Na3Ag3W2O6F6 (No. 148), Li_i defect / ML-HSE06 hybrid DFT (remark: further charges may be stable) / transition level ε(0/+) measured from the VBM: 3.08 eV